# Output of a DFT surrogate for materials that may not exist (not first-principles results)

ML-r2SCAN run on Sr3(O3)(O2)2 (space group C2) finished: effective mass of electrons = 3.4 m0
ML-r2SCAN run on C₂₁H₃₆O₈ (space group P1, no. 1) finished: effective mass of electrons = 10.0 m0
ML-r2SCAN+rVV10 run on Ag₂GaInSe₄ (space group I4̄, no. 82) finished: effective mass of electrons = 0.091 m0
ML-r2SCAN run on Ac₆ScIrRuO₁₅ (space group P3̄1c, no. 163) finished: effective mass of electrons = 10.2 m0
ML-r2SCAN+rVV10 run on BaP (space group P6̄2m, no. 189) finished: effective mass of electrons = 0.42 m0
ML-r2SCAN run on InGaSeS₂ (space group Cmc2₁, no. 36) finished: effective mass of electrons = 0.236 m0
ML-r2SCAN+rVV10 run on Ra₃Y₄O₉ (space group R3̄, no. 148) finished: effective mass of electrons = 0.54 m0
ML-r2SCAN run on Ca₄GeSi (space group R3̄m, no. 166) finished: effective mass of electrons = 0.43 m0
ML-r2SCAN+rVV10 run on La₇AlGaSb₇Se₁₇ (space group Cc, no. 9) finished: effective mass of electrons = 0.59 m0
ML-r2SCAN+rVV10 run on Na₂HfO₃ (sodium hafnate) (space group R3̄, no. 148) finished: effective mass of electrons = 0.53 m0
ML-r2SCAN+rVV10 run on CsNa2HTe (space group P4/mmm) finished: effective mass of electrons = 0.42 m0
ML-r2SCAN+rVV10 run on Al₂SeF₄ (space group C2/m, no. 12) finished: effective mass of electrons = 0.53 m0
ML-r2SCAN run on Sr₂HfTa₂N₆ (space group I4/mmm, no. 139) finished: effective mass of electrons = 0.33 m0
ML-r2SCAN+U run on CsCeTiO₄ (space group P4/nmm, no. 129) finished: effective mass of electrons = 1.01 m0
ML-r2SCAN+rVV10 run on Rb₂SnI₂Cl₄ (space group R3c, no. 161) finished: effective mass of electrons = 0.45 m0
ML-r2SCAN+rVV10 run on K₂Ce₂UBi₂S₁₁ (space group P2/m, no. 10) finished: effective mass of electrons = 33 m0
ML-r2SCAN run on Li₂RaZn(PO₄)₂ (space group P3̄, no. 147) finished: effective mass of electrons = 0.50 m0
ML-r2SCAN+rVV10 run on C₇H₅F₂PO (space group P2₁, no. 4) finished: effective mass of electrons = 4.9 m0
ML-r2SCAN+rVV10 run on TlNdBaS₄ (space group P2₁/m, no. 11) finished: effective mass of electrons = 0.56 m0
ML-r2SCAN run on Li4Gd2GeI2O14 (space group R-3) finished: effective mass of electrons = 0.77 m0
ML-r2SCAN+U run on Sr2YWO6 (space group I4/mmm) finished: effective mass of electrons = 0.88 m0
ML-r2SCAN+U run on GdCu₃Al₄O₁₂ (space group Im3̄, no. 204) finished: effective mass of electrons = 11.4 m0
ML-r2SCAN run on HoHP4O12 (space group P-1) finished: effective mass of electrons = 0.54 m0
ML-r2SCAN+U run on BaNiCo₂F₈ (space group P1̄, no. 2) finished: effective mass of electrons = 9.4 m0